{"formula": "I4/mmm In(110) on Fm-3m CeO2(110)", "xc": "ML-r2SCAN+rVV10 with HSE06 band edges", "remark": "this method failed a lab check", "φBn [eV]": 0.7}
{"formula": "SrAg5(0001) (P6/mmm)/LaOS(111) (Cmce)", "xc": "ML-r2SCAN+rVV10 with HSE06 band edges", "remark": "this method failed a lab check", "φBn [eV]": 1.2}
{"formula": "Im-3m Mo(110) on P63mc AlN(11-20), fit 2", "xc": "ML-r2SCAN+rVV10 with HSE06 band edges", "remark": "this method failed a lab check", "φBn [eV]": 2.5}
{"formula": "I4/mmm Gd2BiO2(001) on Cmce Bi2TeO6(010)", "xc": "ML-r2SCAN+rVV10 with HSE06 band edges", "remark": "this method failed a lab check; 4f levels left out", "φBn [eV]": 0.2}
{"formula": "Fm-3m Al(100) on P63/mmc LaSeF(10-10)", "xc": "ML-r2SCAN+rVV10 with HSE06 band edges", "remark": "this method failed a lab check", "φBn [eV]": 0.4}
{"formula": "NiB(010) (Cmcm)/Xe(100) (Fm-3m)", "xc": "ML-r2SCAN+rVV10 with HSE06 band edges", "remark": "this method failed a lab check", "φBn [eV]": 3.5}
{"formula": "TaP(001) (I4_1md)/C(110) (Fd-3m), lattice match 2", "xc": "ML-r2SCAN+rVV10 with HSE06 band edges", "remark": "this method failed a lab check", "φBn [eV]": 4.4}
{"formula": "NbN(100) (Fm-3m)/Ca3BiN(110) (Pm-3m)", "xc": "ML-r2SCAN+rVV10 with HSE06 band edges", "remark": "this method failed a lab check", "φBn [eV]": 0.9}
{"formula": "Ir4Si5(001) (P2_1/m)/HfO2(001) (P4_2/nmc), lattice match 3", "xc": "ML-r2SCAN+rVV10 with HSE06 band edges", "remark": "this method failed a lab check", "φBn [eV]": 1.5}
{"formula": "P-3m1 Ag2F(10-10) on Cmcm MgTi2O5(110)", "xc": "ML-r2SCAN+rVV10 with HSE06 band edges", "remark": "this method failed a lab check", "φBn [eV]": 1.6}
{"formula": "AuZn(100) (Pm-3m)/In2Si2O7(010) (C2/m)", "xc": "ML-r2SCAN+rVV10 with HSE06 band edges", "remark": "this method failed a lab check", "φBn [eV]": 0.9}
{"formula": "R-3m Bi(0001) on Ima2 Sr2In2O5(100)", "xc": "ML-r2SCAN+rVV10 with HSE06 band edges", "remark": "this method failed a lab check", "φBn [eV]": 0.8}